Estimates, from a fitted model

For each compound: ML-estimated band gap [electron volts]; ML-estimated melting point [K]
As1 Ge2 Mg2 P3 [C2]: 1.97, 1222
Cs2SnI5.86Cl0.14: 1.31, 724
Pb3 S15 Se5 V2: 1.36, 753
Cr2 O8 Pr4 S3: 1.92, 1954
sodium cadmium nitride NaCdN: 0.84, 1076
Rb3NaTbCr15S26: 1.09, 1614
Sn₀.₀₇Te₀.₀₈Pb₀.₉₃Se₀.₉₂: 0.15, 1249
barium hafnium selenide BaHfSe₃: 1.36, 1809
Zn3(AsS4)2 [P-4n2]: 2.35, 948
As4 B2 Sn1 Zn1: 1.31, 1263
cesium lithium tungsten oxide CsLiWO₄ [F4̄3m]: 5.16, 1076
Ag2BaSn0.66Ge0.34S4: 1.91, 1193
Mo0.04W0.96S2: 2.07, 1662
Br3 Ge1 [Imma]: 3.75, 309
rubidium aluminum sulfide RbAl₅S₈ [C2/m]: 3.59, 1344
Ge2 S3 Sb2 Te2: 0.95, 826
CdSnSb2 [I-42d]: 0.10, 679
cadmium magnesium chromium sulfide Cd₀.₉₆Mg₀.₀₄Cr₂S₄: 1.61, 1657
silver beryllium gallium telluride AgBe₂GaTe₄: 1.89, 1236
O12 S3 Sr2 Tl2: 5.34, 1050
lutetium tantalum oxide Lu₃TaO₇: 4.40, 2519
Zr0.1Y1.9S3: 2.60, 1861
RbSbS₀.₂Te₁.₈: 0.73, 798
CsSn₀.₈Ge₀.₂Br₃: 1.88, 721
CoAsS0.95O0.05: 0.55, 1461
SrTi0.9999Bi0.0001O3: 3.22, 2341
Fe1 O1 Rb1 Se1: 1.28, 1108
Ca3 F4 O5 Ti2: 3.57, 1556
Ge₀.₄Si₁.₆Te₃ [P3̄1c]: 1.14, 744
cesium zinc telluride Cs₂Zn₃Te₄: 2.71, 1161
calcium strontium nitride Ca₂.₉Sr₀.₁N₂: 1.81, 1667
TlInSe1.98O0.02: 1.27, 1024